Approximate values from a learned model for real and hypothetical materials (not first-principles results):

According to an ML model of a dielectric-dependent hybrid + spin-orbit coupling, the CaxPb1−xHfO3 (x = 0.5)/KxNa1−xNbO3 (x = 0.5) interface, coherently strained to (001)-oriented BiLuO3 (remark: this method failed a lab check) has a CBM of the second layer relative to the first layer of -2.35 eV.

According to an ML model of a dielectric-dependent hybrid + spin-orbit coupling, the β-AlInxGa1−xO3 (x = 0.25)/β-(AlxIn1−x)2O3 (x = 0.75) interface, coherently strained to (001)-oriented β-Ga2O3 (remark: this method failed a lab check) has a CBM of the second layer relative to the first layer of 0.27 eV.

According to an ML model of a dielectric-dependent hybrid + spin-orbit coupling, the β-(AlxGa1−x)2O3 (x = 0.375)/β-(InxGa1−x)2O3 (x = 0.125) interface, coherently strained to (010)-oriented β-Al1.5In0.5O3 (remark: this method failed a lab check) has a CBM of the second layer relative to the first layer of -1.02 eV.

According to an ML model of a dielectric-dependent hybrid + spin-orbit coupling, the silver niobate/SrHfxSn1−xO3 (x = 0.25) interface, coherently strained to (001)-oriented SrSnO3 (remark: this method failed a lab check) has a CBM of the second layer relative to the first layer of 1.75 eV.

At the ML model of a dielectric-dependent hybrid + spin-orbit coupling level, the BaxPb1−xHfO3 (x = 0.5)/BiGaxLu1−xO3 (x = 0.5) interface, coherently strained to (001)-oriented GdScO3 (remark: this method failed a lab check) shows a CBM of the second layer relative to the first layer of -0.10 eV.

At the ML model of a dielectric-dependent hybrid + spin-orbit coupling level, the barium titanate/Sr0.5Pb0.5Hf0.75Ti0.25O3 interface, coherently strained to (001)-oriented BaZr0.75Sn0.25O3 (remark: this method failed a lab check) shows a CBM of the second layer relative to the first layer of 1.04 eV.

According to an ML model of a dielectric-dependent hybrid + spin-orbit coupling, the strontium hafnate/LaAlxLu1−xO3 (x = 0.5) interface, coherently strained to (001)-oriented Ba0.5Pb0.5TiO3 (remark: this method failed a lab check) has a CBM of the second layer relative to the first layer of 0.86 eV.

At the ML model of a dielectric-dependent hybrid + spin-orbit coupling level, the BaTixGe1−xO3 (x = 0.5)/calcium hafnate interface, coherently strained to (001)-oriented KSbO3 (remark: this method failed a lab check) shows a CBM of the second layer relative to the first layer of 1.87 eV.

According to an ML model of a dielectric-dependent hybrid + spin-orbit coupling, the potassium niobate/strontium hafnate interface, coherently strained to (001)-oriented KTaO3 (remark: this method failed a lab check) has a CBM of the second layer relative to the first layer of 3.05 eV.

At the ML model of a dielectric-dependent hybrid + spin-orbit coupling level, the Ba0.5Sr0.5Hf0.25Sn0.75O3/calcium hafnate interface, coherently strained to (001)-oriented Ba0.5Sr0.5Zr0.25Ti0.75O3 (remark: this method failed a lab check) shows a CBM of the second layer relative to the first layer of 1.82 eV.

According to an ML model of a dielectric-dependent hybrid + spin-orbit coupling, the barium titanate/La0.5Bi0.5Al0.25Lu0.75O3 interface, coherently strained to (001)-oriented SrTiO3 (remark: this method failed a lab check) has a CBM of the second layer relative to the first layer of 1.41 eV.

According to an ML model of a dielectric-dependent hybrid + spin-orbit coupling, LaSc0.25Y0.75O3/Ca0.5Pb0.5Zr0.5Hf0.5O3 on PbSnO3(001) (remark: this method failed a lab check) has a CBM of the second layer relative to the first layer of -1.39 eV.